Estimates, from a fitted model

# ML-estimated Debye temperature [K]; ML-estimated bulk modulus [GPa]; ML-estimated thermal conductivity [W/(m K)]; ML-estimated volume per atom [Å^3]; ML-estimated fusion temperature [K]
TaCo$_2$Se$_2$ | 260, 69, 4.48, 16.51, 1500
CeCu2B2C | 440, 146, 17.5, 12.03, 1700
Ti$_2$BS | 650, 164, 31.1, 13.09, 2200
BaNi$_2$S$_3$ | 280, 50, 1.60, 20.2, 1500
AuBi$_2$ | 140, 72, 19.0, 26.7, 680
ScPd$_4$As$_2$ | 230, 139, 7.3, 15.98, 1400
MgAuPd4 | 270, 158, 61, 15.35, 1500
Ca2GeO | 380, 62, 6.4, 20.8, 1600
PrBiSSeO | 220, 66, 1.21, 23.0, 1400
CuGa$_5$Se$_7$ | 260, 51, 3.07, 23.4, 1300
Ba$_4$Ca$_3$VO$_{12}$ | 370, 85, 1.47, 15.77, 1800
MnZnOs2 | 330, 243, 22.1, 13.58, 1900
Ce$_{0.8}$Lu$_{0.2}$V$_2$Cu$_{1.06}$ | 230, 90, 4.34, 17.63, 1200
SiTePbS | 160, 35.5, 0.79, 26.9, 950
Li3TaZn2O6 | 470, 119, 1.90, 9.83, 1600
Zr$_3$Mg$_3$C | 360, 86, 6.8, 20.0, 1500
Zn$_2$Cr$_3$(GeS)$_2$ | 350, 89, 4.90, 15.51, 1200
Ag$_2$Mg$_{0.97}$Co$_{0.03}$AlF$_7$ | 360, 79, 1.43, 12.38, 1000
Dy$_{0.6}$Nd$_{0.4}$ | 170, 38.2, 8.8, 32.2, 1400
ErInO3 [Pnma] | 410, 169, 5.6, 13.26, 2300
Zr$_2$Ni$_{0.5}$Co$_{0.5}$ | 230, 105, 6.9, 18.52, 1300
DyCoN$_4$Si$_2$ | 580, 178, 6.3, 11.05, 1900
Cr$_{0.97}$Ti$_{0.03}$ | 610, 167, 29.0, 12.08, 2000
Hf4RhP [P4/mcc] | 260, 150, 9.9, 18.55, 2200
Sr$_2$Ni$_3$S$_2$ | 300, 69, 3.40, 19.30, 1400
V$_2$IrC | 460, 269, 26.6, 11.55, 2300
YSi$_3$Pt | 370, 132, 19.6, 17.33, 1700
Zr(CuGe)$_2$ | 360, 124, 14.8, 15.32, 1400
Au0.5Pd0.5Te2 | 190, 52, 1.64, 25.7, 940
AlRuSi | 490, 179, 18.8, 13.61, 1700
TaSi$_2$Au$_2$ | 250, 171, 18.1, 16.07, 1400
LaFeAsN | 320, 93, 5.2, 17.71, 1700